{"formula": "gallium(010)/ruthenium diboride (110) interface", "xc": "ML-r²SCAN+rVV10", "remark": "this method failed a lab check", "ideal work of separation (W_sep) [J/m^2]": 2.60}